# Learned estimates of DFT results for real and hypothetical materials

With ML-DFT-PBEsol, we obtain for Al2 Cd3 Fe4 O9 V4 (Pc) a phonon-limited resistivity at 300 K of 61 μΩ cm.
With ML-DFT-r2SCAN, we obtain for the (01-11) facet of Fe5 Ni1 (P-3m1) a work function of 4.02 eV.
Calculations on the (20-1) facet of Gd4 O8 Si1 (C2/m) with ML-DFT-r2SCAN yield an ionization energy of 6.08 eV.
With ML-r²SCAN with HSE06 band edges, we obtain for an interstitial H atom (H<sub>i</sub>) in Ag4 Ge2 Hg1 S7 (Cc) (in the growth that favours it most) (remark: further charges may be stable) a formation energy with Fermi level in mid gap of 0.77 eV.
With ML-r²SCAN+rVV10, we obtain for the (10-14) facet of Cs1 Sc1 Te2 (R-3m) (from the bulk band edges) an ionization energy of 4.11 eV.
With ML-r²SCAN with HSE06 band edges, we obtain for the interface between Sc<sub>5</sub>Sn<sub>3</sub> and InGaP<sub>2</sub> (001) (remark: this method failed a lab check) an electron barrier of 0.64 eV.
Calculations on amorphous aluminum titanium oxynitride (Al<sub>0.93</sub>Ti<sub>0.07</sub>O<sub>0.767</sub>N<sub>0.512</sub>) with ML-DFT-r2SCAN (remark: a learned potential made the glass) yield a formation energy of -2.31 eV/atom.
With ML-DFT-HSE06, we obtain for the (0001) facet of O3 Ti2 (R-3c) (from the bulk band edges) an ionization energy of 4.18 eV.
With ML-DFT-r2SCAN, we obtain for Ru at infinite dilution in bcc Nb a heat of solution from its element of -1.14 eV.
Calculations on Be4 Cd1 Mg8 S16 Zn3 (Pmm2) with ML-r²SCANh yield an energy of formation of -1.37 eV/atom.
With an ML model of the study of adsorption in HSE06+D4 (starting from r²SCAN+rVV10's structures), we obtain for the (001) facet of B3 Ir4 Sn1 (P4/mmm) an adsorption energy of CO by HSE06+D4 of -0.57 eV.
Calculations on Bi1 Cu1 Rh2 (Fm-3m) with ML-DFT-r2SCAN yield a shear modulus of 35.2 GPa.
Calculations on Fm-3m NbN (100) deposited on I-42d CuBSe<sub>2</sub> (103) with ML-r²SCAN+rVV10 with HSE06 band edges (remark: this method failed a lab check) yield an electron barrier of 1.36 eV.
Calculations on Li vacancy hopping in Ac1 Li3 N2 (Ia-3) (ion charge: 2, path: the easiest) with ML-HSE06 on a learned potential's paths yield a migration barrier of 0.58 eV.
With ML-r²SCAN+rVV10, we obtain for the (210) facet of Ca1 N4 W3 (Pm-3m) a surface energy of 0.82 J/m2.
Calculations on W(110) on WO3(−101) (monoclinic tungsten trioxide structure) with ML-r²SCAN+rVV10 with HSE06 band edges yield an electron barrier of -0.09 eV.
With ML-r²SCAN+rVV10, we obtain for ML WSSe (S side down) on a Ni (100) electrode a unrelaxed work of separation of 1.52 J/m².
Calculations on Mg6 Pd4 Sr1 (Aem2) with ML-DFT-r2SCAN yield an energy of formation of -0.55 eV/atom.
Calculations on amorphous GaLaO<sub>x</sub> (Ga:La = 96:4) with ML-DFT-HSE06 (remark: a learned potential made the glass) yield an estimated gap with tail states of 4.16 eV.
With ML-DFT-r2SCAN, we obtain for the (10-17) surface of Yb2Os3Al (R-3m) a work function of 3.41 eV.
With ML-r²SCAN+rVV10 with HSE06 band edges, we obtain for Fm-3m SnTe (100)/F-43m SiGe (110) a valence offset (film less substrate) of 0.28 eV.
With ML-G0W0 with spin-orbit coupling, we obtain for O4 Sc1 Ta1 (P2/c) an estimated band gap of 6.32 eV.
With ML-r²SCAN+rVV10, we obtain for ML SnSe<sub>2</sub> on a Sb (01-12) electrode a unrelaxed work of separation of 0.38 J/m².
With ML-DFT-r2SCAN, we obtain for the interface between LaC<sub>2</sub> and AlP (110) an interface energy of 0.01 J/m².